Estimated by a model fitted to DFT

Calculations on a rubidium fluoride (100)/magnesium stannide (110) stack with surrogate r2SCAN+rVV10 yield a work of separation (WoS) of 0.63 J m-2.
Calculations on a Nb3B2(110)/YZn(111) stack with surrogate r2SCAN+rVV10 yield a work of separation (WoS) of 3.62 J m-2.
With surrogate r2SCAN+rVV10, we obtain for Fm-3m HfC(100) on P-31m Ta2N(10-10) a work of separation (WoS) of 2.96 J m-2.
With surrogate r2SCAN+rVV10, we obtain for a strontium bromide (100)/rhombohedral indium monoselenide (0001) stack a work of separation (WoS) of 0.26 J m-2.
With surrogate r2SCAN+rVV10, we obtain for a ZrRu(100)/tungsten carbide (10-10) stack a work of separation (WoS) of 5.2 J m-2.
Calculations on a ZrMo2(110)/cobalt monosilicide (110) stack with surrogate r2SCAN+rVV10 yield a work of separation (WoS) of 4.57 J m-2.
Calculations on a potassium niobate (100)/silicon(110) stack with surrogate r2SCAN+rVV10 yield a work of separation (WoS) of 0.9 J m-2.
Calculations on a tantalum iridium telluride (001)/LaRh(010) stack with surrogate r2SCAN+rVV10 yield a work of separation (WoS) of 1.24 J m-2.
Calculations on cadmium(0001) on a rock salt-structured lithium fluoride (110) substrate with surrogate r2SCAN+rVV10 (remark: this method failed a lab check: a work of adhesion's change between two substrates) yield an interfacial cleavage energy of 0.41 J m-2.
With surrogate r2SCAN+rVV10, we obtain for Pb(001) on TiC(001) (rock salt structure) (remark: this method has passed no lab check, and failed one on pairs that react) an interfacial cleavage energy of 1.03 J m-2.
Calculations on a BaPd(010)/Ti3AlC(110) stack with surrogate r2SCAN+rVV10 yield a work of separation (WoS) of 1.82 J m-2.
Calculations on a SrHg(110)/Hf5Si3(10-10) stack with surrogate r2SCAN+rVV10 yield a work of separation (WoS) of 2.19 J m-2.
Calculations on a cobalt(II) oxide (100)/aluminum antimonide (110) stack with surrogate r2SCAN+rVV10 yield a work of separation (WoS) of 0.82 J m-2.
With surrogate r2SCAN+rVV10, we obtain for a vanadium aluminum carbide (0001)/Ba2ZrS4(001) stack (remark: this method failed a lab check: work of separation) a work of separation (WoS) of 1.97 J m-2.
Calculations on a chromium(100)/trigonal lanthanum oxide (01-11) stack with surrogate r2SCAN+rVV10 (remark: this method failed a lab check: work of separation) yield a work of separation (WoS) of 1.19 J m-2.
Calculations on a tantalum diarsenide (20-1)/VTc(111) stack with surrogate r2SCAN+rVV10 yield a work of separation (WoS) of 3.46 J m-2.
Calculations on Pm-3m Na3OCl(110) on I-42d CuInS2(110) with surrogate r2SCAN+rVV10 yield a work of separation (WoS) of 0.7 J m-2.
With surrogate r2SCAN+rVV10, we obtain for Fm-3m ScB12(111) on R-3m RbYS2(10-14) (remark: this method failed a lab check: work of separation) a work of separation (WoS) of 0.95 J m-2.
With surrogate r2SCAN+rVV10, we obtain for a dinickel silicide (001)/V6Si5(010) stack a work of separation (WoS) of 4.47 J m-2.
With surrogate r2SCAN+rVV10, we obtain for a bismuth(0001)/Rb2Se3(110) stack (remark: this method failed a lab check: work of separation) a work of separation (WoS) of 0.25 J m-2.
With surrogate r2SCAN+rVV10, we obtain for Fm-3m Ir2P(111) on R-3c Ga2O3(0001) (remark: this method failed a lab check: work of separation) a work of separation (WoS) of 1.17 J m-2.
With surrogate r2SCAN+rVV10, we obtain for a CoPt(001)/iridium triphosphide (100) stack (remark: this method failed a lab check: work of separation) a work of separation (WoS) of 4.2 J m-2.
Calculations on a LaZn(111)/tantalum carbide (100) stack with surrogate r2SCAN+rVV10 yield a work of separation (WoS) of 2.09 J m-2.
Calculations on an YRh2(111)/RbO(011) stack with surrogate r2SCAN+rVV10 (remark: this method failed a lab check: work of separation) yield a work of separation (WoS) of 1.09 J m-2.